Every entry in this file is a machine-learned estimate of what the listed functional would return, not a calculated or measured result. Some random noise has been added.

The value we adopt for the ML-r2SCAN impurity-modified work of separation of the Pd(111)/S-ended Ti₂SC(0001) (211 MAX type) stack with F impurities at 8.1e14 cm⁻² between the layers (remark: not checked against measurements) is about 0.1 J/m2.
Density functional theory with ML-r2SCAN puts the interface segregation energy for Nb₂O₅ on Si(001) with substitutional Bi on the Si site at the interface (remark: an idealized interface; a learned potential made the glass) at about -0.2 eV.
The ML-HSE06 functional places the pair binding energy for neutral pair from neutral constituents (> 0 is attractive) for Sn on Si's site next to interstitial B in zinc-blende SiGe (F-43m, an ordered alloy) at about 0.6 eV.
ML-HSE06 | Zn at an interstitial site paired with Co substituting for Si in HfO4Si (I41/amd) | binding energy Eb for neutral defects (isolated defects minus complex) | 6.1 eV
Density functional theory with ML-HSE06 puts the complex binding energy (energy released on pairing) for neutral pair from neutral constituents for the (Nᵢ–Na_Ge) defect complex in zinc-blende Si₀.₅Ge₀.₅ (atomically ordered alloy) at about 2.20 eV.
The ML-HSE06 data give the complex binding energy (sum of the two neutral formation energies minus that of the neutral pair) for a defect pair in single-layer WSe₂ with Bi substituting for W next to the Sn_W substitutional defect as about 1.1 eV.
Using ML-HSE06, we find that the E_bind (neutral defects, isolated defects minus complex) for the (Cd_Al + P_N) complex in wurtzite aluminium nitride (P6_3mc) is about 1.0 eV.
The relaxed work of separation (impurity left on the energetically preferred surface) obtained with ML-r²SCAN+rVV10 for the Mo(110)-on-ScB₂(101̄1) (aluminium diboride type) interface carrying 4.8 atoms/nm² of Cl (remark: this method has passed no lab check, and failed one on pairs that react) is 0.5 J/m2.
The table lists the ML-r2SCAN relaxed film-substrate work of separation for the Bi(0001)/MoO₂(1̄01) (tugarinovite type) junction incorporating 1.3e15 F atoms per square centimetre (remark: not checked against measurements) as about 0.5 J/m2.
Modelling the Ba–Cu complex (Ba_{Si}–Cu_{i}) in zincblende SiGe (alloy in an ordered configuration) with ML-HSE06, one finds that the binding energy for neutral defects (positive = bound) is 2.3 eV.
With exchange and correlation described by ML-HSE06, the pair binding energy (neutral pair from neutral constituents, positive if bound) for the Co–Nb complex (Co_B–Nb_i) in zincblende BN is about 4.89 eV.
Note on the (Mg<sub>Ge</sub>–Cr<sub>Si</sub>) defect complex in zinc-blende SiGe (ordered alloy structure): binding energy (positive if they attract) (between neutral defects) with ML-HSE06 is 1.0 eV.
The ML-r2SCAN number for the film-substrate work of separation (including relaxation, with the impurity remaining on the surface where it is more stable) of Cd(0001) on Mo-ended SrMoO₃(001) (cubic perovskite type) with 6.4e14 F atoms per square centimetre trapped beneath the film (remark: not checked against measurements) is about 0.1 J/m2.
For the binding energy (neutral defects, energy cost of separating the pair) for F<sub>C</sub>-F<sub>i</sub> in diamond (carbon), the ML-HSE06 value is 6.5 eV.
The table lists the ML-HSE06 binding energy (positive if they attract) (between neutral defects) for the Bi–S complex (Bi_O–S_O) in alpha-quartz silicon dioxide (P3_221) as -0.4 eV.
If ML-HSE06 is used for Pd on Ge's site next to S on Ge's site in zinc-blende SiGe (F-43m, an ordered alloy), the resulting binding energy (positive if they attract) (between neutral defects) is about 1.6 eV.
In this work, the pair binding energy for neutral pair from neutral constituents (positive = bound) for manganese in an interstitial position paired with molybdenum in an interstitial position in Ge (germanium) at the ML-HSE06 level is 1.8 eV.
